The following values are all machine-learning estimates of the named functional's results, rather than calculations or measurements. Some random noise has been added.

Evaluating the binding energy (positive if they attract) (between neutral defects) for C incorporated on the N sublattice neighboring Ti incorporated on the B sublattice in c-BN with ML-estimated hybrid DFT (HSE06) gives 4.0 eV.
For the association energy for neutral pair from neutral constituents (> 0 is attractive) for a Ru-on-Ti substitution neighboring a Se-on-O substitution (Ru_Ti–Se_O) in anatase (TiO2), the ML-estimated hybrid DFT (HSE06) value is 1.3 eV.
At the ML-estimated hybrid DFT (HSE06) level, the binding energy (positive if they attract) (between neutral defects) for selenium at the arsenic position next to molybdenum in an interstitial position in CuAu-I ordered In₀.₅Ga₀.₅As (compositionally ordered alloy) is 0.29 eV.
The ML-estimated hybrid DFT (HSE06) functional places the complex binding energy (neutral defects, positive means attraction) for a pair made of substitutional Ti on the Sc site and substitutional Si on the Sc site in cubic scandium sesquioxide at -0.15 eV.
The ML-estimated hybrid DFT (HSE06) data give the pair binding energy (neutral pair from neutral constituents, positive = bound) for a Hf interstitial defect adjacent to a Ti interstitial defect in 2H-AlN as 0.66 eV.
Going by ML-estimated hybrid DFT (HSE06), the association energy (energy released on pairing, with all species neutral) for the first-neighbour pair formed by an extra Zr atom on the monolayer and Bi substituting for S in WS$_{2}$ monolayer should be 2.3 eV.
Estimated binding energy for neutral defects (energy cost of separating the pair) for interstitial Mo next to interstitial Zn in wurtzite ZnO (P63mc) (ML-estimated hybrid DFT (HSE06)): 0.61 eV.
For the 1NN complex of one Ag atom in place of a host Mo atom with the O_S substitutional defect in MoS$_{2}$ monolayer, the pair binding energy (energy of the isolated neutral defects minus that of the neutral pair) expected from ML-estimated hybrid DFT (HSE06) is 0.62 eV.
With ML-estimated hybrid DFT (HSE06), the binding energy (positive if they attract) (between neutral defects) for P on O's site next to interstitial W in rhombohedral LaAlO3 (R-3c) is 4.87 eV.
Density functional theory with ML-estimated hybrid DFT (HSE06) puts the binding energy E_b for neutral defects (positive = bound) for a complex of P on the N site and a Ta interstitial in AlN at 1.9 eV.
